Machine-learning estimates, not calculations

Compound & Method & Remark & Work of separation [J/m²] \\
\hline
Ce(001) on YPO4(100) (zircon structure) & ML-estimated r²SCAN+rVV10 & this method failed a lab check: a work of adhesion's change between two substrates & 1.19 \\
HfRu (110) on zirconium dodecaboride (111) & ML-estimated r²SCAN+rVV10 & - & 5.29 \\
ruthenium (10$\bar{1}$0) on iridium (100) & ML-estimated r²SCAN+rVV10 & - & 6.28 \\
P-3m1 SiTe2(0001) on P42/mnm MoO2(001) & ML-estimated r²SCAN+rVV10 & - & 0.94 \\
calcium telluride (100) on SrZn$_{2}$P$_{2}$ (10$\bar{1}$1) & ML-estimated r²SCAN+rVV10 & - & 0.4 \\
Ta$_{3}$Al$_{2}$C (100) on cubic carbon (100) & ML-estimated r²SCAN+rVV10 & this method failed a lab check: work of separation & 3.88 \\
MgAg (100) on LiC (101) & ML-estimated r²SCAN+rVV10 & this method failed a lab check: work of separation & 0.95 \\
zirconium monotelluride (10$\bar{1}$0) on magnesium germanium nitride (010) & ML-estimated r²SCAN+rVV10 & this method failed a lab check: work of separation & 0.63 \\
palladium (001)/cobalt monosilicide (110) (FeSi structure) interface & ML-estimated r²SCAN+rVV10 & this method has passed no lab check, and failed one on pairs that react & 3.92 \\
dicobalt boride (101) on zinc monoantimonide (100) & ML-estimated r²SCAN+rVV10 & this method failed a lab check: work of separation & 2.25 \\
lead (111)/carbon (111) (diamond structure) interface & ML-estimated r²SCAN+rVV10 & this method failed its lab check & 0.6 \\
aluminum fluoride (0001) on In$_{4}$Sn$_{3}$O$_{12}$ (001) & ML-estimated r²SCAN+rVV10 & - & 1.88 \\